Estimates for ideal, clean interfaces

[ML-predicted r2SCAN+rVV10] trigonal TiSe2 (0001) grown on SnSe (010) (Cmcm) (remark: this method failed a lab check: work of separation): work of separation = 0.44 J/m²
[ML-predicted r2SCAN+rVV10] I41/amd WB(112) on Fm-3m InTe(100): work of separation = 1.45 J/m²
[ML-predicted r2SCAN+rVV10] tetragonal Hf3Ge2 (111) grown on hexagonal Ni3N (0001): work of separation = 4.58 J/m²
[ML-predicted r2SCAN+rVV10] BaO-terminated cubic perovskite-type BaZrO3 (001)/Cu3Au (111) interface (remark: this method failed a lab check: a work of adhesion's change between two substrates): work of separation = 0.93 J/m²
[ML-predicted r2SCAN+rVV10] P4/mmm FePt(100) on P-62m TaN(11-20): work of separation = 2.93 J/m²
[ML-predicted r2SCAN+rVV10] hexagonal PdTe (10-10) grown on rhombohedral Sb2Te3 (0001) (remark: this method failed a lab check: work of separation): work of separation = 0.31 J/m²
[ML-predicted r2SCAN+rVV10] Cmcm ZrSi2(010) on P63/mmc MnAs(10-10): work of separation = 2.07 J/m²
[ML-predicted r2SCAN+rVV10] orthorhombic LaCrO3 (100) grown on orthorhombic Sb2S3 (100): work of separation = 0.61 J/m²
[ML-predicted r2SCAN+rVV10] orthorhombic SrSnO3 (010) grown on cubic TbN (100): work of separation = 2 J/m²
[ML-predicted r2SCAN+rVV10] cubic Cu (100) grown on hexagonal Tl (10-11): work of separation = 1.81 J/m²
[ML-predicted r2SCAN+rVV10] orthorhombic Ir2Si (001) grown on cubic Co2MnSi (111): work of separation = 4.32 J/m²
[ML-predicted r2SCAN+rVV10] cubic V (110) grown on orthorhombic Ru4Si3 (010): work of separation = 5.7 J/m²
[ML-predicted r2SCAN+rVV10] tetragonal BaHI (001) grown on trigonal BeF2 (10-11): work of separation = 0.33 J/m²
[ML-predicted r2SCAN+rVV10] cubic V (110) grown on rhombohedral CdCl2 (0001) (remark: this method failed a lab check: work of separation): work of separation = 1.82 J/m²
[ML-predicted r2SCAN+rVV10] orthorhombic BiTi8O7 (010) grown on hexagonal Ti3Al (0001): work of separation = 2.76 J/m²
[ML-predicted r2SCAN+rVV10] P21/c MoO2(10-1) on P63/mmc K3As(0001) (remark: this method failed a lab check: work of separation): work of separation = 1.04 J/m²
[ML-predicted r2SCAN+rVV10] orthorhombic Ni2Si (101) grown on cubic RuAl (111): work of separation = 4.46 J/m²
[ML-predicted r2SCAN+rVV10] cubic HfIr3 (100) grown on rhombohedral NaHoS2 (10-11) (remark: this method failed a lab check: work of separation): work of separation = 1.96 J/m²
[ML-predicted r2SCAN+rVV10] cubic BP (100) grown on tetragonal BAsO4 (100): work of separation = 2.47 J/m²
[ML-predicted r2SCAN+rVV10] cubic LiGa (100) grown on cubic GaSb (100) (remark: this method failed a lab check: work of separation): work of separation = 1.74 J/m²
[ML-predicted r2SCAN+rVV10] tetragonal SeO2 (100) grown on hexagonal AlN (11-20): work of separation = 1.11 J/m²
[ML-predicted r2SCAN+rVV10] tetragonal LaCuOS (001) grown on hexagonal SrCuAs (10-10): work of separation = 1.38 J/m²
[ML-predicted r2SCAN+rVV10] hexagonal Li3N (10-10) grown on monoclinic HfSe3 (001): work of separation = 0.83 J/m²
[ML-predicted r2SCAN+rVV10] hexagonal Tm (0001) grown on hexagonal V2AlC (0001): work of separation = 3.67 J/m²
[ML-predicted r2SCAN+rVV10] cubic Mo3Al2C (100) grown on tetragonal Pt2Si (101): work of separation = 3.26 J/m²
[ML-predicted r2SCAN+rVV10] hexagonal TaB2 (0001) grown on tetragonal CdAs2 (100) (remark: this method failed a lab check: work of separation): work of separation = 2.48 J/m²
[ML-predicted r2SCAN+rVV10] cubic ErMg (110) grown on hexagonal Ta3AlC2 (0001): work of separation = 3.38 J/m²
[ML-predicted r2SCAN+rVV10] Ti-terminated tetragonal perovskite-type PbTiO3 (100)/Nb (110) interface (remark: this method failed a lab check: a work of adhesion's change between two substrates): work of separation = 2.52 J/m²
[ML-predicted r2SCAN+rVV10] Pm-3m HfRu(111) on P-3m1 HfSe2(0001) (remark: this method failed a lab check: work of separation): work of separation = 1.68 J/m²
[ML-predicted r2SCAN+rVV10] tetragonal TaAs (001) grown on cubic V3Sn (110): work of separation = 5.39 J/m²
[ML-predicted r2SCAN+rVV10] monoclinic Ca3V2O8 (100) grown on rhombohedral CdCN2 (01-12): work of separation = 1.06 J/m²
[ML-predicted r2SCAN+rVV10] cubic ScAl3 (110) grown on cubic BAs (110) (remark: this method failed a lab check: work of separation): work of separation = 1.99 J/m²